Estimates, from a fitted model

For each compound: ML-estimated band gap E_g [eV]; ML-estimated melting temperature [K]; ML-estimated Young's modulus [GPa]; ML-estimated highest phonon frequency [cm⁻¹]; ML-estimated compression modulus [GPa]
Mn0.06Sn0.94O2 3.65 2000 258 788 213
Cd0.6Hg0.4Te 0.56 1100 39.0 157 40.1
Sn0.5Ge0.5Se 0.95 870 41.3 216 37.4
Sb0.1Sc0.9TlS2 1.44 1400 69 338 51
Sb0.98V0.02F5 5.34 390 29.8 764 14.1
FeIBr 4.43 840 24.8 254 18.0
La3AsS5F2 2.56 1500 77 440 63
Sb0.46Al0.32Ga0.68As0.54 1.18 1200 93 352 67
RbGa0.98Al0.02Cl4 5.90 550 14.2 408 11.7
Al5As4P 2.14 2000 109 421 77
PbTl4Br6 2.81 630 20.3 106 18.3
NbRbS2O7 3.77 940 42.8 1135 23.6
TaHg3(TeCl3)2 2.52 670 24.1 352 20.4
Al2AsP 2.17 2100 115 435 83
RuNiNdLaO6 (P21/c, #14) 0.53 1800 150 665 152
Ga0.29Sb1.71Te0.3 0.44 770 57 182 37.9
Cs3Sb0.43Bi1.57Cl9 2.93 930 18.9 304 14.1
Mg0.99Hg0.01Se 4.51 1800 100 204 64
Fe1.99BSb0.01P3O12 3.48 1200 113 1381 68
SrSb2S4 1.78 960 39.9 340 28.6
BiI0.1Br0.9O 2.29 880 54 488 41.8
Ga2BeSe4 2.96 1400 78 465 54
Rb2Si3Ni2O9 4.46 1500 86 1078 61
RhSr3Se4F (Pnma, #62) 1.18 1500 63 308 51